# Output of a DFT surrogate for possibly hypothetical materials (not first-principles results)

With ML-r²SCAN, we obtain for the (131) surface of LiY2Sn6 (space group Cmmm) a DFT-r2SCAN adsorption energy of atomic sulfur of -1.88 eV.
With ML-r²SCAN+rVV10 with HSE06 band edges, we obtain for orthorhombic Ta3N5(001) deposited on tetragonal SeO2(100) a band offset VBM(Ta3N5) − VBM(SeO2) of 3.17 eV.
Calculations on orthorhombic Mg2Zn3Se5O20 (space group Pnma, no. 62) with ML-r²SCAN+U yield a bulk modulus B0 of 61 GPa.
Calculations on Pt31Zn12 (space group P321) with ML-GGA-PBEsol yield a bulk modulus B0 of 239 GPa.
With ML-r²SCAN+rVV10, we obtain for chalcopyrite cadmium silicon phosphide (temperature: 300) an isotropic average of the lattice thermal conductivity tensor at room temperature without isotopic disorder (phonon Boltzmann equation, r2SCAN meta-GGA) of 13.6 W/m-K.
Calculations on monoclinic Pb2TiO6 (space group P2/c, no. 13) with ML-r²SCAN+rVV10 yield an effective mass of electrons of 0.34 m_0.
With ML-HSE, we obtain for trigonal Mg2CaSe3 (space group P-3m1, no. 164) an ε∞ of 5.54.
Calculations on monoclinic strontium orthosilicate (space group P21/c, no. 14) with ML-HSE yield an ε(0) of 12.4.
Calculations on cubic Cu(100) on a hexagonal CaAgAs(10-10) substrate with ML-r²SCAN+rVV10 (remark: this method failed a lab check) yield a work of separation of 2.17 J m⁻².
With ML-r²SCAN, we obtain for trigonal EuSb2O6 (space group P-31m, no. 162) an estimated band gap of 0.00 eV.
With ML-r²SCAN+rVV10, we obtain for P-6m2 MoP(10-10) on P-3m1 BaMg2Sb2(0001) (remark: this method failed a lab check) a work of separation of 1.03 J m⁻².
Calculations on melt-quenched amorphous Ta2O5-Al2O3-La2O3 (19 mol% Al2O3 and 14 mol% La2O3, balance Ta2O5) with ML-r²SCAN+rVV10 (remark: a learned potential made the glass) yield a mass per unit volume of 6.91 g/cm³.
With ML-r²SCAN+rVV10, we obtain for the monoclinic C6H2Br3OPu(10-1) surface (space group C2/c, no. 15) a surface energy of 0.16 J m⁻².
Calculations on monolayer PbI2 on Ga(010) with ML-r²SCAN+rVV10 yield a work of adhesion W_adh for rigid separation of 0.22 J m⁻².
With ML-r²SCAN, we obtain for a neutral vacancy on the sulfur sublattice in orthorhombic KMgTaS4 (space group Pnma, no. 62) (sulfur-rich environment) an E_f of 3.66 eV.
Calculations on triclinic NaMg4Cd2NiO8 (space group P1, no. 1) with ML-r²SCAN+U yield a shear modulus G of 80 GPa.
With ML-r²SCAN, we obtain for O3Si (space group Pm-3n) a ΔEf of -1.94 eV per atom.
Calculations on melt-quenched amorphous As27Ge27S17Te29 with ML-r²SCAN+rVV10 (remark: a learned potential made the glass) yield an E_form of 0.00 eV per atom.
Calculations on a chromium atom occupying a tin lattice site in triclinic Cs2SnTe4 (space group P-1, no. 2) (under the most favorable growth conditions for the defect) with ML-r²SCAN+rVV10 with HSE06 band edges (remark: further charges may be stable) yield a ΔHf (EF = E_VBM + Eg/2) of 0.94 eV.
With ML-r²SCAN, we obtain for monoclinic dysprosium tantalate (space group C2/c, no. 15) an ε(0) of 18.4.
With ML-r²SCAN, with HSE06's ε∞, we obtain for monoclinic YHoZnRuO6 (space group Pc, no. 7) an ε(0) of 19.4.
Calculations on the PbTiO3/LaY0.5Al0.5O3 heterojunction, coherently strained to (001)-oriented LaScO3 with an ML model of a dielectric-dependent hybrid + SOC (remark: this method failed a lab check) yield a band offset VBM(PbTiO3) − VBM(LaAl0.5Y0.5O3) of 1.14 eV.
With ML-r²SCAN+D3, we obtain for melt-quenched amorphous Ge17Sb40Te43 (remark: a learned potential made the glass) an E_form of 0.04 eV per atom.
Calculations on the tetragonal Pt12Cu3Al(110) surface (space group P4/mmm, no. 123) with ML-r²SCAN yield a work function of 5.17 eV.
With ML-r²SCAN, we obtain for orthorhombic RhIn2 (space group Fddd, no. 70) a ΔEf of -0.39 eV per atom.
With ML-HSE, we obtain for Cs3CoO2 (space group Pnma) an ε∞ of 3.60.
With an ML model of a dielectric-dependent hybrid + SOC, we obtain for the KSb0.5Ta0.5O3/Pb0.5Ca0.5SnO3 heterojunction, coherently strained to (001)-oriented NaTa0.75Nb0.25O3 (remark: this method failed a lab check) a band offset VBM(KTa0.5Sb0.5O3) − VBM(Ca0.5Pb0.5SnO3) of -1.43 eV.
Calculations on orthorhombic Mo3O2Br5 (space group P212121, no. 19) with ML-r²SCAN+U yield a ΔEf of -1.08 eV per atom.
Calculations on a film of Ni(111) on Li2CO3(001) with ML-r²SCAN+rVV10 with HSE06 band edges yield an n-type Schottky barrier of 4.10 eV.
With ML-HSE, we obtain for a neodymium atom occupying a radium lattice site in tetragonal RaNH (space group I4mm, no. 107) (remark: further charges may be stable; 4f levels left out) a (-/0) level relative to the valence band maximum of 2.30 eV.
With ML-r²SCAN, we obtain for the vanadium–hafnium anti-site defect pair in monoclinic HfV3O9 (space group P21/c, no. 14) (charge: 0) a ΔE for site exchange of a nearby atom pair of 1.06 eV.
Calculations on amorphous P58Al34Si8 oxide with ML-r²SCAN+rVV10 (remark: a learned potential made the glass) yield an E_form of -2.69 eV per atom.